# Neural-network predictions for possibly hypothetical materials

compound & method & interfacial energy γ [J m⁻²] \\
\hline
PdSn$_4$ on Ga$_2$AsSb(001) & ML-r2SCAN meta-GGA & 0.49 \\
ditungsten boride on 4H-SiC(000$\bar{1}$) & ML-r2SCAN meta-GGA & 2.84 \\
Hf2Ga3 on Ge(111) & ML-r2SCAN meta-GGA & 0.78 \\
HfN on Si(111) & ML-r2SCAN meta-GGA & 1.25 \\
ErGa$_2$ on gallium arsenide (110) & ML-r2SCAN meta-GGA & 0.42 \\
ZrW$_2$ on InGaP$_2$(110) & ML-r2SCAN meta-GGA & -0.11 \\
Ti$_3$Ir on gallium arsenide (110) & ML-r2SCAN meta-GGA & 0.17 \\
YPt$_3$ on germanium(111) & ML-r2SCAN meta-GGA & 0.03 \\
WIr$_3$ on silicon(111) & ML-r2SCAN meta-GGA & 0.02 \\
Zn on O-terminated diamond(001) & ML-r2SCAN meta-GGA & -2.15 \\
RuZn$_3$ on boron phosphide (001) & ML-r2SCAN meta-GGA & 1.13 \\
Hf$_5$Ga$_3$ on c-BN(110) & ML-r2SCAN meta-GGA & 2.75 \\
YPd$_3$ on zinc oxide (000$\bar{1}$) & ML-r2SCAN meta-GGA & -0.69 \\
Zr$_2$Rh on gallium nitride (0001) & ML-r2SCAN meta-GGA & -1.30 \\
La$_2$Ni$_3$ on cadmium selenide (0001) & ML-r2SCAN meta-GGA & -2.10 \\
TaNi$_2$ on beryllium telluride (110) & ML-r2SCAN meta-GGA & 1.27 \\